Surrogate-model predictions

{"compound": "monoclinic HfO2", "system": "Nb_Hf substitutional defect with the Co_i defect as its nearest neighbour", "method": "ML-predicted HSE06", "charge-neutral pair binding energy [eV]": 0.44}
{"compound": "wurtzite GaN", "system": "Ca on Ga's site next to Zr on Ga's site", "method": "ML-estimated HSE06", "energy released by the reaction Ca_Ga(-1) + Zr_Ga(+1) → Ca_Ga–Zr_Ga(0) [eV]": 0.56}